ZnS$_2$ (space group P$\bar{4}$2$_1$m) / ML-HSE06 (remark: without LO-TO splitting) / top zone-centre optical mode: 496 cm^-1
a-Mg$_{0.53}$Si$_{0.47}$O$_{1.22}$N$_{0.17}$ / ML-r²SCAN (remark: a learned potential made the glass) / formation energy per atom: -2.68 eV/atom